The following values are all machine-learning estimates of the named functional's results, rather than calculations or measurements. Some random noise has been added.

Entry for W on the B sublattice immediately neighbouring a single Sn atom replacing B in BN (P63/mmc): ML-estimated HSE06 neutral complex binding energy = 1.8 eV.
The ML-estimated HSE06 functional places the pair binding energy for the nearest-neighbour configuration of the Mg-on-Si substitution and substitutional Y on the Si site in Si (remark: all defects neutral) at about 2.5 eV.
In the case of Sn on the Si sublattice where LaCu2 meets Si(111) (remark: an idealized interface), the dopant segregation energy from ML-estimated r2SCAN is -0.30 eV.
For a film of W(110) on Nb2O5(111) (B-type pentoxide structure) with Zr at an areal density of 12.9 nm^-2 at the interface (remark: not checked against measurements), the work of adhesion (energy per area to part the interface into relaxed surfaces, leaving the impurity where the energy is lower) expected from ML-estimated r2SCAN is about 2.1 J/m².
The segregation energy (negative when the best interface site is more stable than a site inside the semiconductor) that ML-estimated r2SCAN assigns to the Zr interstitial at the Si(110) face beneath a layer of Hf5Ge3 (remark: an idealized interface) is about -2.9 eV.
Going by ML-estimated HSE06, the neutral complex binding energy for W substituting for Si adjacent to one Ru atom in place of a host Si atom in SiGe (F-43m) should be 0.5 eV.
The entry for a complex of one vacancy and three Sb on adjoining lattice sites in silicon with interstitial Cu attached (remark: all defects neutral) records the ML-estimated HSE06 binding energy of the added interstitial as 2.6 eV.
The value we adopt for the ML-estimated r2SCAN+rVV10 separation energy per unit area (after relaxation, impurity kept on the side that minimizes the energy) of the Pt(001)/BiOCl(001) (matlockite structure) boundary decorated with F impurities at 6.6e14 cm⁻² (remark: this method failed a lab check: a work of adhesion's change between two substrates) is 0.75 J/m².
ML-estimated r2SCAN predicts the segregation energy (energy change on moving the dopant from inside the semiconductor to its most stable interface site) for the Hf5Ge3/SiGe(110) heterointerface hosting Ni at an interstitial site (remark: an idealized interface) to be -1.2 eV.
Estimated neutral-state binding energy for B occupying one Ge site with the Ru interstitial as its nearest neighbour in SiGe, ordered as zinc blende (the real alloy is random) (ML-estimated HSE06): 0.7 eV.
This section concerns a pair of adjacent defects in silicon comprising an interstitial Ag atom and substitutional Nb on the Si site, whose pair stabilization energy (energy saved by combining two neutral defects into a neutral complex) in ML-estimated HSE06 is 2.7 eV.
ML-estimated r2SCAN puts the relaxed film-substrate work of separation for RuAl(110)/ReB2(11-20) (rhenium diboride structure) with 13.4 atoms/nm² of Mn between film and substrate (remark: not checked against measurements) at 4.06 J/m².
With the ML-estimated r2SCAN functional, the interface segregation energy for an interstitial C atom where Er3Si5 meets Ge(001) (remark: an idealized interface) works out to -3.1 eV.
